1. Cu₂Sc₃TiP₆O₂₄ (space group R3): ML-r2SCAN+U hole mass 12.9 m_e
2. monazite-type SrSeO₄: ML-r2SCAN+rVV10 hole mass 7.4 m_e
3. WVTe2O7 (space group P21/c): ML-r2SCAN+U hole mass 9.9 m_e
4. VZnO₃F (space group I4/mcm): ML-r2SCAN+rVV10 hole mass 2.40 m_e
5. Cs4Ca2NbH10N5 (space group P4/mbm): ML-r2SCAN hole mass 3.3 m_e
6. Y₇Si₁₄BSF₁₄ (space group P-1): ML-r2SCAN+rVV10 hole mass 0.99 m_e
7. YbRbP₄O₁₂ (space group Pm): ML-r2SCAN hole mass 22.1 m_e
8. Mg₂Sr₂SbPN₆ (space group P2₁/c): ML-r2SCAN hole mass 2.16 m_e
9. CdMnUCs₅Cl₁₂ (space group Pnma): ML-r2SCAN+U+rVV10 hole mass 18.3 m_e
10. NiAlLiF₆ (space group P4₂nm): ML-r2SCAN+U hole mass 19.8 m_e
11. Ga₅Hg₂P₅Se₂ (space group R3m): ML-HSE06 with spin-orbit coupling where it matters, averaged at 300 K, over all directions mean hole mass in HSE06 0.52 mₑ
12. PdCuSr₂Ba₂F₁₄ (space group Pmm2): ML-r2SCAN hole mass 24.8 m_e